Estimated by a model fitted to DFT

Within estimated r²SCAN+rVV10, a cubic La(111)/rock-salt NbN(100) junction is found to have a W_sep of 2.4 J m⁻².

a cubic NiMnSb(110)/cubic Rb2PtCl6(110) junction was studied in estimated r²SCAN+rVV10 (remark: this method failed a lab check: work of separation), where its W_sep equals 1.1 J m⁻².